Note: every value here is a machine-learned estimate of the named method's result; none was calculated or measured. Some random noise has been added.

When Ge (Fd-3m) containing one Mo atom in an interstitial position attached to a vacant site bordered by three Se in substitutional positions is treated with estimated HSE06, the sequential binding energy (energy with which the preformed neutral cluster holds one further neutral interstitial) is 2.0 eV.
System: substitutional Br as a nearest neighbour of the Co-on-Si substitution in silicon; functional: estimated HSE06; pairing energy (isolated neutral defects minus neutral pair, positive if bound): about 1.59 eV.
In the case of Si (Fd-3m) with a substitutional Mg atom sitting right next to Be on the Si sublattice (remark: all defects neutral), the defect-pair binding energy from estimated HSE06 is about 1.9 eV.
Estimated HSE06 | a complex of one vacancy and four B on adjoining lattice sites in germanium with Ru at an interstitial site attached (remark: all defects neutral) | incremental interstitial binding energy | 3.8 eV
For the Co_Si substitutional defect next to a single C interstitial in SiGe (F-43m), the binding energy (drop in energy from two distant neutral defects to one neutral pair) at the estimated HSE06 level of theory is 2.1 eV.
With exchange and correlation described by estimated HSE06, the pair binding energy (neutral charge states, negative if unbound) for an extra S atom between lattice sites paired with Sr occupying one Si site at nearest-neighbour distance in SiGe (F-43m) is 1.7 eV.
Question: For a complex of interstitial Li and Li at an interstitial site at nearest-neighbour separation in germanium (remark: all defects neutral), what is the pair binding energy in estimated HSE06? Answer: about 0.9 eV.
For the interstitial detachment energy (cost of moving the added interstitial far from the cluster, all species neutral) of the Fe_i defect bound to the vacancy-centred Sb4V cluster in Ge, estimated HSE06 yields 1.9 eV.
The table lists the estimated HSE06 interstitial trapping energy for an interstitial Al atom held at a vacancy whose nearest neighbours include one C in germanium (remark: all defects neutral) as 6.2 eV.
Using estimated HSE06, we find that the defect binding energy (pair and separate parts all uncharged, positive means bound) for a substitutional vanadium atom with an extra F atom between lattice sites as its nearest neighbour in silicon is 2.2 eV.
When a single N2V defect in Si is treated with estimated HSE06, the total neutral-cluster binding energy is about 4.91 eV.
